Values estimated by a neural network for materials that may not exist (not first-principles results)

ML-r2SCAN+rVV10 with HSE06 band edges run on L12 CuAu3(100)/orthorhombic InS(100) interface (remark: this method failed a lab check) finished: electron barrier height = 0.16 eV
ML-r2SCAN run on tetragonal AlBe2CuTe4 (I-4) finished: high-frequency dielectric constant ε∞ (r2SCAN) = 7.73
ML-RPBE run on tetragonal CoCuPt2(111) (P4/mmm) finished: E_ads(O) from RPBE = 0.82 eV
ML-r2SCAN with HSE06's shift run on a-Ta0.56Bi0.25Zn0.1Ti0.09O2.06 (remark: a learned potential made the glass; this method failed a lab check) finished: predicted Eg (Tauc) = 4.19 eV
an ML model of a dielectric-dependent hybrid + spin-orbit coupling run on KTaO3/Ba0.5Pb0.5SnO3 heterojunction (substrate: PrScO3(001)) (remark: this method failed a lab check) finished: valence band offset ΔEv (positive if lower in the second layer) = -0.13 eV
ML-r2SCAN+rVV10 with HSE06 band edges run on Cmce BaSiN2(010) on F-43m CdS(110) finished: valence band offset ΔEv (positive if lower in the substrate) = 1.89 eV
ML-r2SCAN+rVV10 with HSE06 band edges run on rhombohedral Ni3Se2(10-11)/cubic ScF3(110) interface (remark: this method failed a lab check) finished: electron barrier height = 2.23 eV
ML-r2SCAN with hybrid band edges run on amorphous Nd0.6Er0.4O1.5 on 4H-SiC (remark: a learned potential made the glass; this method failed a lab check; 4f levels left out) finished: electron injection barrier = -0.20 eV